Properties predicted by machine learning for materials that may not exist (not calculations)

Crystal  Symmetry  Case  Theory  Remark  Result
Cr on 4H-SiC(000-1)  -  -  ML-r²SCAN with HSE06 band edges  this method failed a lab check  φBn 1.21 eV
KTaxNb1−xO3 (x = 0.75)/PbSnO3 heterojunction grown on BaSn0.5Ge0.5O3(001)  -  -  an ML model of a dielectric-dependent hybrid+SOC  this method failed a lab check  hole barrier from KTa0.75Nb0.25O3 into PbSnO3 -0.48 eV
Y2ZrSi2  P4/mbm  -  ML-r2SCAN  -  bulk resistivity at room temperature 80 μΩ cm
(11-1)-oriented RbCe2SbS8 surface  #8  -  ML-r²SCAN+rVV10  -  ionisation energy 5.00 eV
La6ZrO12  #148  -  ML-r2SCAN  -  bulk modulus B 127 GPa
Y2NbP  Cmcm  -  ML-r2SCAN  -  ħω_p 2.45 eV
MnPoO3  #62  at 300 K  ML-r²SCAN+U  -  isotope-pure lattice thermal conductivity (LTC) 2.07 W m-1 K-1
(221)-oriented Zr2Au2Tl surface  #127  -  ML-r²SCAN+rVV10  -  workfunction 4.12 eV
CaZr0.5Ge0.5O3/LaAl0.5Y0.5O3 on PrScO3(001)  -  -  an ML model of a dielectric-dependent hybrid+SOC  this method failed a lab check  electron barrier from CaZr0.5Ge0.5O3 into LaAl0.5Y0.5O3 0.89 eV
Ni3Zr on amorphous ZrO2  -  -  ML-r2SCAN  a learned potential made the glass  work of separation with slabs frozen at the interface geometry 2.97 J/m^2
Ag(100)/WSSe monolayer (Se side down) contact  -  -  ML-r²SCAN+rVV10 with HSE06 band edges  this method failed a lab check  φBn 0.76 eV
Cu2GeO4  #227  -  ML-r²SCAN+U and HSE06  -  high-frequency dielectric constant 4.40